Machine-learning estimates, not calculations

Within estimated HSE06, Ga on O's site next to Ta on Zr's site in HfZrO4 in Pc (an ordered alloy) (remark: shallow levels aren't counted) is found to have a ε(-3/-4) − E_V of 5.21 eV.

A complex of one Zn atom in place of a host Ge atom and one Zn atom in place of a host Ge atom at nearest-neighbour separation in SiGe, ordered as zinc blende (the real alloy is random) was studied in ML-predicted HSE06 (remark: shallow levels aren't counted), where its position of the -3/-4 level above the VBM equals 0.57 eV.

A nearest-neighbor pair of Ta on the B site and Si in place of one B atom in bulk hexagonal BN was studied in ML-predicted HSE06 (remark: shallow levels aren't counted), where its transition level above valence band (+2/+1) equals 2.03 eV.

A complex of boron replacing a silicon atom and substitutional lithium on the silicon sublattice in α-quartz SiO2 in P3221 was studied in surrogate HSE06 (remark: shallow levels aren't counted), where its ε(0/-1) − E_V equals 2.4 eV.

Within surrogate HSE06, a complex of substitutional C on the Al sublattice and substitutional Se on the N sublattice in wurtzite AlN (remark: shallow levels aren't counted) is found to have a transition level for -2/-3 relative to the VBM of 5.43 eV.

The Ga vacancy and a single K atom replacing Zn side by side in crystalline InGaZnO4, with Ga and Zn ordered in rows was studied in surrogate HSE06 (remark: shallow levels aren't counted), where its transition level above valence band (-1/-3) equals 2.29 eV.

Within ML-predicted HSE06, a nearest-neighbor pair of Ti in place of one B atom and a Br_As substitution in zinc-blende BAs (remark: shallow levels aren't counted) is found to have a location of ε(+1/0) above the valence band edge of 1.29 eV.

The nearest-neighbour configuration of the V_Hf defect and interstitial Mn in ferroelectric orthorhombic HfO2 was studied in ML-predicted HSE06 (remark: shallow levels aren't counted), where its thermodynamic charge transition level (0/-1) from the valence band equals 2.1 eV.

The Ag_Ga-Mo_Ga complex in β-Ga2O3 was studied in ML-estimated HSE06 (remark: shallow levels aren't counted), where its E(+2/+1) − E_VBM equals 0.87 eV.

Within ML-predicted HSE06, a nearest-neighbor pair of a N atom occupying a C site and a Cl_C substitution in cubic diamond (C) (remark: shallow levels aren't counted) is found to have a thermodynamic +2/+1 level above the valence band of 1.88 eV.

Re substituting for Zr paired with a vacancy on the O site in baddeleyite (ZrO2) was studied in surrogate HSE06 (remark: shallow levels aren't counted), where its +1/0 ionization level above the VBM equals 3.81 eV.

Within ML-estimated HSE06, Hf on Ti's site next to I on O's site in anatase TiO2 (remark: shallow levels aren't counted) is found to have a +6/+5 ionization level above the VBM of 0.56 eV.

Sr at a site normally held by Mo next to a single Ag atom replacing Mo in bulk 2H-MoS2 was studied in ML-estimated HSE06 (remark: shallow levels aren't counted), where its transition level above valence band (0/-1) equals 0.36 eV.

The As_Mg-Be_Mg pair in rock-salt MgO was studied in estimated HSE06 (remark: shallow levels aren't counted), where its position of the +2/+1 level above the VBM equals 2.43 eV.

Within estimated HSE06, gallium-site sodium complexed with an interstitial vanadium atom in α-gallium nitride (remark: shallow levels aren't counted) is found to have a transition level above valence band (0/-1) of 3.01 eV.

Within ML-HSE06, the Mo_Sn-Mn_i pair in rutile SnO2 in P42/mnm (remark: shallow levels aren't counted) is found to have a +2/+1 level relative to the VBM of 2.05 eV.

Within ML-HSE06, Ga on P's site next to Mg on In's site in zinc-blende InP in F-43m (remark: shallow levels aren't counted) is found to have a transition level above valence band (0/-1) of 0.97 eV.

Within estimated HSE06, the Cu_i-Li_i pair in germanium (remark: shallow levels aren't counted) is found to have a transition level above valence band (+2/0) of 0.64 eV.

F on O's site next to Si on O's site in c-In2O3 was studied in ML-estimated HSE06 (remark: shallow levels aren't counted), where its thermodynamic charge transition level (+5/+3) from the valence band equals 1.52 eV.

The Ti_C-K_i pair in 4H-SiC was studied in ML-predicted HSE06 (remark: shallow levels aren't counted), where its ε(+3/+2) referenced to the valence band edge equals 0.06 eV.

Interstitial Li with Ti on the Ga sublattice as its nearest neighbour in zinc-blende GaAs was studied in estimated HSE06 (remark: shallow levels aren't counted), where its (+2/+1) level measured from the valence band maximum equals 0.34 eV.

Within surrogate HSE06, the Cl_O-H_i complex in hexagonal La2O3 (remark: shallow levels aren't counted) is found to have a ε(+4/+2) − E_V of 0.37 eV.

Within surrogate HSE06, the nearest-neighbour pair of the Si-on-Zn substitution and Hf on the Zn sublattice in zinc-blende ZnTe (remark: shallow levels aren't counted) is found to have a ε(+4/+2) − E_V of 0.51 eV.

Within ML-HSE06, the nearest-neighbour configuration of the W-on-Sn substitution and the V_O defect in litharge-type SnO (remark: shallow levels aren't counted) is found to have a ε(+1/0) referenced to the valence band edge of 0.56 eV.

Within surrogate HSE06, O at an interstitial site with the V_N defect as its nearest neighbour in β-Si3N4 (remark: shallow levels aren't counted) is found to have a location of ε(+1/-1) above the valence band edge of 1.88 eV.

Within estimated HSE06, the 1NN complex of F substituting for O with the Be_Hf substitutional defect in hafnon (HfSiO4) (remark: shallow levels aren't counted) is found to have a ε(+2/+1) − E_V of 0.23 eV.

The 1NN complex of the N_As substitutional defect with F at an interstitial site in CuAu-I ordered InGaAs2 (an ordered alloy) was studied in ML-HSE06 (remark: shallow levels aren't counted), where its +1/-1 charge-state transition energy above the VBM equals 0.24 eV.

The first-neighbour pair formed by C substituting for Al and the Hf_Al substitutional defect in rhombohedral LaAlO3 was studied in ML-HSE06 (remark: shallow levels aren't counted), where its transition level above valence band (-1/-2) equals 5.24 eV.

The B_Ca substitutional defect and the Ti_Ca substitutional defect side by side in fluorite CaF2 was studied in estimated HSE06 (remark: shallow levels aren't counted), where its thermodynamic charge transition level (-2/-3) from the valence band equals 9.31 eV.